{"compound": "SrSnxTi1−xO3 (x = 0.5)/LaGaO3 heterojunction (substrate: KTaO3(001))", "method": "an ML model of a dielectric-dependent hybrid + spin-orbit coupling", "remark": "this method failed a lab check", "valence-band offset (first layer minus the second layer) [eV]": -0.25}
{"compound": "GeSi3C4", "space_group": "I-42m", "system": "(110) surface", "method": "ML-r2SCAN", "surface energy per unit area [J/m2]": 2.93}
{"compound": "amorphous SiO2/HfO2 stack with an oxide layer whose cations are 75% tantalum and 25% zirconium", "method": "ML-r2SCAN", "remark": "a learned potential made the glass; this method failed a lab check; the HfO2 is largely crystalline", "ΔV_T [V]": -0.155}
{"compound": "La3Mo2Se", "space_group": "P21/m", "method": "ML-r2SCAN+rVV10", "enthalpy of formation [eV/atom]": -0.60}
{"compound": "Cr2Cu3Si3O12", "space_group": "Ia-3d", "method": "ML-r2SCAN+U and HSE06", "high-frequency dielectric constant ε_∞": 3.82}
{"compound": "Cr10C7S12", "space_group": "P1", "system": "neutral carbon vacancy (V(C)), C-rich conditions", "method": "ML-r2SCAN+rVV10", "energy of formation [eV]": 0.74}
{"compound": "AlP3O9 (aluminium metaphosphate)", "space_group": "P-3c1", "method": "ML-r2SCAN", "hole eff. mass [m0]": 4.2}
{"compound": "AlAc4Te3", "space_group": "Cmmm", "method": "ML-r2SCAN", "shear elastic modulus [GPa]": 24.6}
{"compound": "Ca3OSe2", "space_group": "C2/c", "method": "ML-r2SCAN", "hole eff. mass [m0]": 1.13}
{"compound": "RbCl(100)/TmOI(001) interface", "method": "ML-r2SCAN+rVV10", "remark": "this method failed a lab check", "ideal work of separation [J/m2]": 0.19}
{"compound": "DyFeO3(10-11)", "space_group": "R-3", "system": "from the bulk band edges", "method": "ML-HSE06", "remark": "4f levels left out", "ionization potential [eV]": 6.78}
{"compound": "LiInS2 (lithium indium disulfide)", "space_group": "R-3m", "system": "(0001) face", "method": "ML-r2SCAN+rVV10", "surface energy per unit area [J/m2]": 0.54}
{"compound": "Fe4GeO8(11-20)", "space_group": "P63mc", "method": "ML-r2SCAN", "surface energy per unit area [J/m2]": 1.12}
{"compound": "AlTh7N8Cl7", "space_group": "P4/nmm", "method": "ML-r2SCAN", "high-frequency dielectric constant ε_∞": 5.45}
{"compound": "tetragonal PbTiO3(100) contacted by Ti(10-10)", "method": "ML-r2SCAN+rVV10 with HSE06 band edges", "remark": "this method failed a lab check", "Φ_Bn [eV]": 0.26}
{"compound": "K3Ge(OH)S3·H2O", "space_group": "P-1", "system": "chromium-for-germanium substitution (Cr(Ge))", "method": "ML-HSE06", "remark": "further charges may be stable", "trap level E_t − E_v (0/1−) [eV]": 2.24}